Crystal; Space group; Method; E_form [eV per atom]
Zr11TaSnN11; Pmmn; ML-DFT (r2SCAN); -1.72
Pb8Ti15MoO40; Pm; ML-DFT (r2SCAN); -2.74
Sr2VP3O12; P-31m; ML-hybrid DFT (HSE06); -2.62
Sr20Ag17N16; Cm; ML-r2SCAN+rVV10; -0.48
La4ZnTe3; R-3m; ML-DFT (r2SCAN); -1.42
Mg3Sc2Cr3O16; P-1; ML-r2SCAN+U; -2.34
Li4SiNi2Te5; R-3m; ML-DFT (r2SCAN); -0.57
La6Ni3Pt2Se7S3; I4/m; ML-r2SCAN+rVV10; -1.70
Sc2(NH2)S2F; C2/m; ML-HSE06+D3; -1.88
NiGePoO; P4/nmm; ML-DFT (r2SCAN); -0.49
KZr2N3; P63/mmc; ML-DFT (r2SCAN); -1.53
Al2Ga7Sn7Sb7O31; P21/c; ML-DFT (r2SCAN); -1.79
La2Rh5W3; Ibam; ML-DFT (r2SCAN); -0.37
Cd2Al2O5; Ima2; ML-DFT (r2SCAN); -2.29
NaAgZrS3; P21/m; ML-HSE06+D3; -1.28
Sr4Mg3Ag2; C2/m; ML-DFT (r2SCAN); -0.11
calcium hydroxychloride (Ca(OH)Cl); Cm; ML-DFT (r2SCAN); -2.34
La4CaAl3O12; I4/mmm; ML-r2SCAN+U; -3.52
Y4MgRuPd2; R-3m; ML-DFT (r2SCAN); -0.56
LaAl4Zn4In2Ag7; P3m1; ML-DFT (r2SCAN); -0.13
HSi8Pb2; C2/m; ML-DFT (r2SCAN); 0.09
gallium vanadate (GaVO4); P63/m; ML-hybrid DFT (HSE06); -2.23
Si8H3FOS2; P21/c; ML-r2SCAN+rVV10; -0.64
CsTlCuO3; P-3m1; ML-DFT (r2SCAN); -0.94
Sm2SiH; Cmcm; ML-DFT (r2SCAN); -0.72
spinel cadmium aluminum selenide; -; ML-DFT (r2SCAN); -0.92
CrRu5; I4/mcm; ML-r2SCAN+rVV10; 0.07
Y2Ir9B6; P6/mmm; ML-DFT (r2SCAN); -0.67
RbNaBr3; P21/c; ML-HSE06+D3; -1.38
NbCoNiMo; Pmm2; ML-DFT (r2SCAN); -0.05
V7B4C4; Immm; ML-DFT (r2SCAN); -0.70
Mn4CoO2F7; Cmce; ML-r2SCAN+U; -2.54